Estimates from a network trained on simulations for possibly hypothetical materials.

- monoclinic La3GdS4O2 in P21/c, no. 14, for T = 300 K: ML-r2SCAN isotopically pure lattice thermal conductivity 2.58 W/(m K)